Machine-learning estimates, not calculations

compound & symmetry & system & method & remark & result \\
\hline
4H-SiC & - & F_C-S_C complex & surrogate HSE06 & - & fixed-charge binding energy for F_C(-1) + S_C(0) → F_C–S_C(-1) 1.66 eV \\
θ-Al2O3 & C2/m & nearest-neighbor pair of Cu on the Al site and As substituting for O & surrogate HSE06 & shallow levels aren't counted & -2/-3 thermodynamic level (from VBM) 5.13 eV \\
quartz (SiO2) & P3221 & first-neighbour pair formed by Te at a site normally held by O and one Lu atom in place of a host Si atom & surrogate HSE06 & - & defect-pair binding energy for Lu_Si(0) + Te_O(0) → Lu_Si–Te_O(0) 2.78 eV \\
monoclinic HfO2 & - & first-neighbour pair formed by substitutional Ba on the Hf site and substitutional Cu on the Hf site & ML-HSE06 & - & binding energy in the neutral charge state 1.88 eV \\
ZrO2 & P21/c & interstitial Bi diffusion, monoclinic, charge +5 & estimated HSE06 & - & diffusion barrier 2.26 eV \\
wurtzite GaN & P63mc & Mn atom occupying a Ga site next to a Ni atom at an interstitial site & ML-predicted HSE06 & - & pair binding energy (Mn_Ga(0) + Ni_i(+1) → Mn_Ga–Ni_i(+1)) 0.91 eV \\
2H-AlN & - & As on N's site next to Zr on Al's site & ML-estimated HSE06 & - & binding energy for all-neutral constituents 0.41 eV \\
c-BN & - & Ge_B-Ti_B pair & ML-estimated HSE06 & - & association energy for Ge_B(-1) + Ti_B(-1) → Ge_B–Ti_B(-2) 1.16 eV \\
CoSi2 & Fm-3m & Y migration by the vacancy mechanism, fluorite-type, on Co's site, paired with a vacancy of Co & ML-r2SCAN & - & diffusion barrier 2.84 eV \\
silicon & - & complex of an extra, interstitial Cl atom and interstitial O & ML-estimated HSE06 & - & binding energy with pair and constituents neutral 0.65 eV \\
rutile SnO2 & - & Ca on Sn's site next to interstitial H & ML-estimated HSE06 & - & binding energy of the pair in charge state +1 0.83 eV \\
anatase TiO2 & I41/amd & Co at an interstitial site and Se at a site normally held by O side by side & estimated HSE06 & - & binding energy at E_F = mid-gap -0.05 eV \\
Hf0.5Zr0.5O2 in hafnia's polar orthorhombic form, with Hf and Zr in alternate (001) planes & - & interstitial Cu next to interstitial Cr & ML-predicted HSE06 & - & binding energy, neutral complex from neutral partners 0.88 eV \\
diamond-cubic Ge & Fd-3m & B_Ge-F_Ge complex & ML-HSE06 & - & binding energy (positive if they attract) (between neutral defects) 0.91 eV \\